MgW2O7(001) surface (space group P2_1) by ML-r²SCAN → ionization energy 8.69 eV
Ga5Fe4Pd (space group C2/m) by ML-r²SCAN, quasi-harmonic to first order → mean linear thermal expansion at 300 K by r2SCAN 14.6 10⁻⁶/K
Mg2PN3 (space group Cmc21), Li on Mg's site, in the growth that favours it most by ML-r²SCAN with HSE06 band edges (remark: further charges may be stable) → formation energy with Fermi level in mid gap -0.13 eV
Al (space group Fd-3m), dilute solid solution of copper by ML-r²SCAN → heat of solution from its element -0.16 eV
lanthanum scandate–BiSc0.25In0.75O3 heterointerface, coherently strained to (001)-oriented BaZr0.75Sn0.25O3 by an ML model of a dielectric-dependent hybrid+SOC (remark: this method failed a lab check) → hole barrier from the first layer into the second -0.71 eV
ordered CaCd1.5Hg0.5Te3 (space group C2) by ML-HSE06 → predicted band gap 1.93 eV
InAs0.875Sb0.125–InAs0.8125Sb0.1875 heterointerface, coherently strained to (001)-oriented Al0.125Ga0.875Sb by ML-HSE06+SOC (remark: this method failed a lab check) → electron barrier from the first layer into the second 0.03 eV
amorphous Cu85Ga15 oxide by ML-r²SCAN+rVV10 (remark: a learned potential made the glass) → formation energy -1.24 eV/atom
calcium(100) contact to hexagonal silicon nitride (10-10), coincidence cell 2 by ML-r²SCAN+rVV10 with HSE06 band edges (remark: this method failed a lab check) → electron barrier 3.04 eV
KTaMo2Si6N12 (space group P-62m), temperature: 300 by ML-r²SCAN → mean lattice thermal conductivity with one isotope of each element at 300 K by the Boltzmann equation in r2SCAN 76 W/(m K)
K2PdF5 (space group P4/mmm) by ML-r²SCAN+rVV10 → mean electron mass 1.09 m_e
AlAs0.1875Sb0.8125–Al0.5625Ga0.4375As heterointerface, coherently strained to (001)-oriented InP by ML-HSE06+SOC (remark: this method failed a lab check) → hole barrier from the first layer into the second 0.45 eV
PdTeBr2 (space group P-1) by ML-r²SCAN → bulk modulus 16.3 GPa
ZrO2–SiO2–Ga2O3–TiO2 glass (43.3 mol% ZrO2, 37.8 mol% SiO2, 11.1 mol% Ga2O3, 7.8 mol% TiO2) by ML-r²SCAN+rVV10 (remark: a learned potential made the glass) → formation energy -3.08 eV/atom
SeRe2As7 (space group Fmm2), (100) surface by an ML model of the study of adsorption in HSE06+D4 (starting from r²SCAN's structures) → adsorption energy of COOH by HSE06+D4 -1.01 eV
amorphous Zr46Hf30Y15Si9 oxide by ML-r²SCAN (remark: a learned potential made the glass) → static dielectric constant 19.7
amorphous Al82Sc18 oxide by ML-r²SCAN (remark: a learned potential made the glass) → static dielectric constant 10.3
GaTaO4 (space group I-42m) by ML-r²SCAN+rVV10, averaged at 300 K → mean hole mass 2.51 mₑ
Ge5As5P16 (space group P-1) by ML-r²SCAN+rVV10 → hole mass 0.84 m_e
Ir2PdGe(001) surface (space group Cm) by ML-RPBE → adsorption energy of OH by RPBE 0.38 eV
Li2TbYTe4 (space group C2/m) by ML-r²SCAN+rVV10 → mean electron mass 0.41 m_e
Co15V (space group Pm-3m) by ML-PBEsol → phonon-limited resistivity at 300 K 13.0 μΩ cm
ScPd3(111) contact to monoclinic HZO(001) [ferroelectric hafnia (100)] by ML-r²SCAN+rVV10 with HSE06 band edges (remark: this method failed a lab check) → electron barrier 1.54 eV
Ag3Sc3HfS8 (space group C2/m), vacancy on the Ag sublattice by ML-HSE06 (remark: further charges may be stable) → transition level above valence band (0/-1) 0.00 eV